Estimated by a model fitted to DFT

We ran ML-HSE06 on Zr_{i} diffusion in 4H-silicon carbide (charge state +2) and found that its migration barrier is 2.44 eV.
When Mn_{i} diffusion in zircon-type hafnium silicate (charge state +3) is calculated with estimated HSE06, the migration barrier is 0.66 eV.
When Sn_{i} diffusion in monoclinic zirconia (charge state +2) is calculated with ML-HSE06, the migration barrier is 2.37 eV.
We ran ML-r2SCAN on vacancy-assisted diffusion of substitutional Bi on Cu sites in fcc copper and found that its migration barrier is 0.91 eV.
When W migration by the interstitial mechanism in In2O3 in Ia-3 (bixbyite, charge +1) is calculated with ML-HSE06, the migration barrier is 1.52 eV.
When As_{i} diffusion in bixbyite yttrium oxide (charge state +1) is calculated with ML-estimated r2SCAN, the migration barrier is 1.2 eV.
We ran ML-estimated r2SCAN on Te migration by the vacancy mechanism in ZnSe in F-43m (zinc-blende, on Se's site, paired with a vacancy of Se, charge +2) and found that its migration barrier is 1.83 eV.
We ran ML-HSE06 on Ta_{i} diffusion in zincblende cadmium telluride (charge state 0) and found that its migration barrier is 1.12 eV.
We ran estimated r2SCAN on vacancy-assisted diffusion of substitutional Cl on O sites in rocksalt magnesium oxide (charge state +1) and found that its migration barrier is 4.61 eV.
We ran surrogate r2SCAN on vacancy-assisted diffusion of substitutional Hf on Y sites in rhombohedral yttrium oxyfluoride (charge state -2) and found that its migration barrier is 3.32 eV.
When N_{i} diffusion in polar orthorhombic hafnium oxide (charge state -3) is calculated with estimated HSE06, the migration barrier is 1.33 eV.
We ran surrogate r2SCAN on Mo_{i} diffusion in zincblende aluminum arsenide (charge state 0) and found that its migration barrier is 1.51 eV.
When vacancy-assisted diffusion of substitutional As on O sites in rutile titanium dioxide (charge state +1) is calculated with ML-r2SCAN, the migration barrier is 1.78 eV.
When Cl migration by the vacancy mechanism in ZrSiO4 in I41/amd (zircon-type, on O's site, paired with a vacancy of O, charge +3) is calculated with surrogate r2SCAN, the migration barrier is 2.69 eV.
When Mo migration by the interstitial mechanism in BAs in F-43m (zinc-blende, charge +3) is calculated with estimated HSE06, the migration barrier is 2.74 eV.
We ran surrogate HSE06 on Te migration by the vacancy mechanism in GaP in F-43m (zinc-blende, on P's site, paired with a vacancy of P, charge +2) and found that its migration barrier is 3.21 eV.
We ran ML-r2SCAN on W_{i} diffusion in ordered crystalline IGZO (charge state +1) and found that its migration barrier is 0.97 eV.
We ran ML-estimated HSE06 on Ge migration by the interstitial mechanism in BN in F-43m (zinc-blende, charge +2) and found that its migration barrier is 2.75 eV.
When vacancy-assisted diffusion of substitutional Ti on Ga sites in zincblende gallium antimonide (charge state -2) is calculated with surrogate r2SCAN, the migration barrier is 1.86 eV.
We ran ML-r2SCAN on Sc_{i} diffusion in ordered ferroelectric HZO (charge state +3) and found that its migration barrier is 2.34 eV.
When Hf_{i} diffusion in diamond-cubic germanium (charge state +1) is calculated with ML-predicted HSE06, the migration barrier is 1.84 eV.
We ran estimated HSE06 on vacancy-assisted diffusion of substitutional As on Zn sites in wurtzite zinc oxide (charge state +1) and found that its migration barrier is 2.16 eV.
We ran estimated HSE06 on Fe_{i} diffusion in θ-alumina (charge state 0) and found that its migration barrier is 0.18 eV.
When Sn_{i} diffusion in bixbyite scandium oxide (charge state +2) is calculated with ML-r2SCAN, the migration barrier is 1.64 eV.
We ran ML-predicted r2SCAN on Br_{i} diffusion in rhombohedral lanthanum aluminate (charge state +1) and found that its migration barrier is 1.53 eV.
When Ge_{i} diffusion in garnet YAG (charge state -2) is calculated with estimated r2SCAN, the migration barrier is 1.09 eV.
We ran ML-estimated r2SCAN on B_{i} diffusion in α-quartz germanium dioxide (charge state +3) and found that its migration barrier is 0.79 eV.
When N_{i} diffusion in α-quartz silica (charge state +1) is calculated with surrogate r2SCAN, the migration barrier is 1.41 eV.
When Re migration by the interstitial mechanism in GaN in P63mc (wurtzite, charge 0) is calculated with ML-estimated r2SCAN, the migration barrier is 1.17 eV.
We ran ML-r2SCAN on Mo migration by the interstitial mechanism in InP in F-43m (zinc-blende, charge +3) and found that its migration barrier is 1.62 eV.
When Ta migration by the interstitial mechanism in SrTiO3 in I4/mcm (tetragonal, charge +3) is calculated with surrogate r2SCAN, the migration barrier is 2.24 eV.
When vacancy-assisted diffusion of substitutional Ag on Ga sites in zincblende gallium arsenide (charge state -5) is calculated with estimated r2SCAN, the migration barrier is 1.86 eV.